Machine-learning estimates, not calculations

{"compound": "4H-SiC", "space_group": "P63mc", "system": "Mg in place of one Si atom next to S on the Si site", "method": "ML-predicted HSE06", "complex binding energy for total charge -2 [eV]": 0.61}
{"compound": "hexagonal La2O3", "space_group": "P-3m1", "system": "complex of a Ca_La substitution and yttrium at a lanthanum site", "method": "surrogate HSE06", "binding energy evaluated at the conduction band's bottom [eV]": -0.11}
{"compound": "zinc-blende AlAs", "system": "F_As with a neighbouring V_As in charge state +1", "method": "surrogate HSE06", "migration enthalpy [eV]": 2.93}
{"compound": "zinc-blende InP", "system": "nearest-neighbour pair of the Mg_In substitutional defect and one Ta atom in place of a host In atom", "method": "ML-HSE06", "binding energy associated with Mg_In(-1) + Ta_In(+2) → Mg_In–Ta_In(+1) [eV]": 0.55}